Surrogate-model predictions

| formula | symmetry | case | method | result |
|---|---|---|---|---|
| monoclinic HfO2 | - | Cu interstitial next to F at a site normally held by O | estimated HSE06 | energy released by the reaction F_O(+1) + Cu_i(+1) → F_O–Cu_i(+2) -0.09 eV |
| β-Ga2O3 | - | N-on-O substitution in the first coordination shell of C occupying one Ga site | surrogate HSE06 | neutral binding energy 3.09 eV |
| α-quartz SiO2 | P3221 | rhenium on the silicon site next to an oxygen interstitial | estimated HSE06 | association energy for Re_Si(0) + O_i(-1) → Re_Si–O_i(-1) 3.64 eV |
| wurtzite AlN | - | Zr_Al-Mn_i pair | ML-predicted HSE06 | energy released by the reaction Zr_Al(+1) + Mn_i(0) → Zr_Al–Mn_i(+1) 0.64 eV |
| 4H-SiC | P63mc | P_Si-Cl_i pair | ML-HSE06 | energy released by the reaction P_Si(+1) + Cl_i(-1) → P_Si–Cl_i(0) 0.67 eV |
| α-Al2O3 | - | F_O-Cu_i pair | ML-estimated HSE06 | pair binding energy (F_O(-1) + Cu_i(-1) → F_O–Cu_i(-2)) 1.68 eV |
| ZrSiO4 | I41/amd | substitutional Ti on the Zr site directly beside the Sb_Zr substitutional defect | ML-estimated HSE06 | binding energy (attraction positive) for Sb_Zr(+1) + Ti_Zr(-1) → Sb_Zr–Ti_Zr(0) 0.34 eV |
| cassiterite (SnO2) | - | Si occupying one O site immediately neighbouring the N interstitial | ML-HSE06 | binding energy of the +1 complex 2.75 eV |
| rhombohedral perovskite LaAlO3 | - | complex of B replacing a La atom and Nb at a La site | ML-estimated HSE06 | complex binding energy with E_F at the conduction band's bottom 0.99 eV |
| wurtzite GaN | - | nearest-neighbor pair of an O atom at an interstitial site and a vacancy on the Ga site | ML-estimated HSE06 | binding energy for all-neutral constituents 2.42 eV |
| bixbyite In2O3 | - | V_In defect in the first coordination shell of substitutional Re on the In site | surrogate HSE06 | binding energy (positive if they attract) (Re_In(+3) + v_In(-3) → Re_In–v_In(0)) 3.84 eV |
| baddeleyite (ZrO2) | - | gallium at an oxygen site paired with rhenium in place of one zirconium atom | ML-HSE06 | binding energy (positive if they attract) (Ga_O(-2) + Re_Zr(-1) → Ga_O–Re_Zr(-3)) 1.28 eV |
| crystalline InGaZnO4, with Ga and Zn ordered in rows | - | complex of Li substituting for Zn and Zr on the Zn site | surrogate HSE06 | binding energy with pair and constituents neutral 3.29 eV |
| anatase TiO2 | - | Te substituting for O paired with Mg occupying one Ti site at nearest-neighbour distance | ML-predicted HSE06 | equilibrium binding energy at the conduction band's bottom 0.31 eV |
| diamond (C) | - | H interstitial directly beside one F atom in an interstitial position | ML-HSE06 | association energy for F_i(-1) + H_i(+1) → F_i–H_i(0) 2.63 eV |
| zinc-blende InP | - | complex of Sc on the In site and Si at an In site | estimated HSE06 | binding energy when E_F lies at the conduction band's bottom -0.01 eV |